Learned estimates of DFT results for real and hypothetical materials (not first-principles results):

With ML-DFT-HSE06, we obtain for K2MoTeO6 [R3] an ion-clamped dielectric constant of 3.74. Calculations on SbTe3P2S2 [Cm] with ML-DFT-r2SCAN yield an electronic contribution to the dielectric constant from r2SCAN of 12.6. Calculations on Ba2Gd2O5 [Ima2] with ML-DFT-r2SCAN yield an ion-clamped dielectric constant of 3.89. Calculations on AuGaTe2 [P1] with ML-DFT-r2SCAN yield an electronic contribution to the dielectric constant from r2SCAN of 10.3. Calculations on YAuTe2 [P-421m] with ML-DFT-r2SCAN yield an electronic contribution to the dielectric constant from r2SCAN of 12.8. With ML-DFT-HSE06, we obtain for BaCa2MnSe4 [Cmcm] an ion-clamped dielectric constant of 5.17. With ML-HSE06, on the structure from r2SCAN, we obtain for LaNb3O6 [P-62m] an ion-clamped dielectric constant of 7.85. With ML-DFT-r2SCAN, we obtain for ordered HfSi0.5Ge0.5O4 [P42/m] an electronic contribution to the dielectric constant from r2SCAN of 4.20. With ML-DFT-HSE06, we obtain for SiTe [C2] an ion-clamped dielectric constant of 9.0. Calculations on Lu2Se3O12 [C2/c] with ML-DFT-HSE06 yield an ion-clamped dielectric constant of 2.85. With ML-DFT-HSE06, we obtain for RbAg2SbTeSe3 [P1] an ion-clamped dielectric constant of 6.60. With ML-DFT-r2SCAN, we obtain for NaNbO3 [P-421c] an electronic contribution to the dielectric constant from r2SCAN of 4.68. Calculations on LuCu2ScO4 [P-3m1] with ML-DFT-r2SCAN yield an ion-clamped dielectric constant of 5.11. With ML-r2SCANh, we obtain for Cr2O3 [P31c] an ion-clamped dielectric constant of 5.36. With ML-DFT-HSE06, we obtain for FeMoF6 [P-3m1] an ion-clamped dielectric constant of 2.80. Calculations on BaSrInCoO5 [Pmmn] with ML-r2SCAN+U and HSE06 yield an ion-clamped dielectric constant of 4.35. With ML-DFT-r2SCAN, we obtain for TlLaSeS [R3m] an electronic contribution to the dielectric constant from r2SCAN of 6.69. Calculations on NiMg3Te4 [P-43m] with ML-DFT-r2SCAN yield an ion-clamped dielectric constant of 6.69. Calculations on ZnGaSe2 [Pmn21] with ML-r2SCAN and r2SCAN+rVV10 yield an ion-clamped dielectric constant of 7.14. Calculations on RbFeCl3·2H2O [Pcca] with ML-DFT-HSE06 yield an ion-clamped dielectric constant of 2.63. With ML-HSE06, on the structure from r2SCAN, we obtain for NiThF6 [R-3m] a high-frequency dielectric constant (HSE06) of 2.48. Calculations on Ba8Bi3AsSe2 [P-1] with ML-DFT-HSE06 yield an ion-clamped dielectric constant of 7.75. Calculations on KNa2Pb3Mg3Ga3Se12 [Imma] with ML-DFT-r2SCAN yield an ion-clamped dielectric constant of 8.0. With ML-DFT-r2SCAN, we obtain for B10Se9N4 [P-6] an electronic contribution to the dielectric constant from r2SCAN of 5.10.